Learned estimates of DFT results for materials that may not exist (not calculations)

When Ti₀.₅₂Ge₀.₄₈ON₀.₆₇ glass is calculated with an ML model of a learned potential, the density is 4.27 g/cm³.

We ran an ML model of a learned potential on La₀.₆₇Si₀.₂₁Al₀.₀₈Ti₀.₀₄O₀.₈₁N₀.₅₄ glass and found that its density is 5.42 g/cm³.

We ran an ML model of a learned potential on Te₇₃As₂₇ glass and found that its density is 5.60 g/cm³.

When amorphous Al34Te66 is calculated with an ML model of a learned potential, the density is 4.67 g/cm³.

We ran an ML model of a learned potential on amorphous As9Se91 and found that its density is 4.09 g/cm³.

When Se₅₇As₃₀Sb₁₃ glass is calculated with an ML model of a learned potential, the density is 4.54 g/cm³.

When amorphous Si43Sr29Al28 oxide is calculated with an ML model of a learned potential, the density is 3.13 g/cm³.

When Te₅₂Se₃₈Ge₁₀ glass is calculated with an ML model of a learned potential, the density is 5.00 g/cm³.

When amorphous Si67Y25Sr8 oxide is calculated with an ML model of a learned potential, the density is 3.16 g/cm³.

When S₄₄Te₃₁As₁₅Ga₁₀ glass is calculated with an ML model of a learned potential, the density is 4.16 g/cm³.

We ran an ML model of a learned potential on SiO₂–SrO–TiO₂ glass (70 mol% SiO₂, 16 mol% SrO, 14 mol% TiO₂) and found that its density is 2.73 g/cm³.

When amorphous Ti51Sb49 oxide is calculated with an ML model of a learned potential, the density is 4.43 g/cm³.

When Ge₄₂Te₃₆Se₁₄Ga₈ glass is calculated with an ML model of a learned potential, the density is 5.17 g/cm³.

We ran an ML model of a learned potential on Te₅₆Sb₃₀Ge₁₄ glass and found that its density is 5.89 g/cm³.

We ran an ML model of a learned potential on Si₄₃Se₄₃S₉Ge₅ glass and found that its density is 3.12 g/cm³.

When SrO–Al₂O₃–TeO₂ glass (60 mol% SrO, 17.6 mol% Al₂O₃, 22.4 mol% TeO₂) is calculated with an ML model of a learned potential, the density is 4.10 g/cm³.